Machine-learning estimates, not calculations

crystal	theory	remark	result
Sn(100)/SrSn(001)	surrogate r²SCAN+rVV10	-	ideal work of separation (W<sub>sep</sub>) 1.05 J/m^2
P6/mmm YSi2(11-20) on Fm-3m Pt(111)	surrogate r²SCAN+rVV10	-	ideal work of separation (W<sub>sep</sub>) 3.93 J/m^2
Pnma Ir2Si(001) on Pm-3m Ti3InN(111)	surrogate r²SCAN+rVV10	-	ideal work of separation (W<sub>sep</sub>) 4.59 J/m^2
Ar(111)/LiC(101)	surrogate r²SCAN+rVV10	-	ideal work of separation (W<sub>sep</sub>) 0.14 J/m^2
Co(0001) on Mo-ended SrMoO3(001) (cubic perovskite structure)	surrogate r²SCAN+rVV10	this method has passed no lab check, and failed one on pairs that react	separation work 2.49 J/m^2
HfW<sub>2</sub>(111)/NaLuS<sub>2</sub>(10-14)	surrogate r²SCAN+rVV10	this method failed a lab check: work of separation	ideal work of separation (W<sub>sep</sub>) 1.52 J/m^2
HoAs(100)/Fe(110)	surrogate r²SCAN+rVV10	-	ideal work of separation (W<sub>sep</sub>) 2.23 J/m^2
Y<sub>5</sub>Ge<sub>3</sub>(10-10)/TaN(11-20) [P-62m]	surrogate r²SCAN+rVV10	-	ideal work of separation (W<sub>sep</sub>) 3.2 J/m^2